Surrogate-model predictions

surrogate HSE predicts that K at an interstitial site paired with a B substitutional on Ge (K_{i}–B_{Ge}) in zinc-blende Si0.5Ge0.5 (F-43m) (ordered alloy structure) has an E_bind (positive means attraction) for (B_{Ge}-K_{i})^{0} from B_{Ge}^{-1} + K_{i}^{+1} of 0.32 eV.